Properties predicted by machine learning for real and hypothetical materials (not calculations).

ML-r2SCAN meta-GGA run on a-Zr₄₄Co₂₇Ca₁₆Ta₁₃ (remark: a learned potential made the glass) finished: density = 6.77 g/cm³
ML-r²SCAN+rVV10 run on monoclinic Br₅LiSn₂ [C2/m], (201) facet finished: surface energy = 0.19 J/m²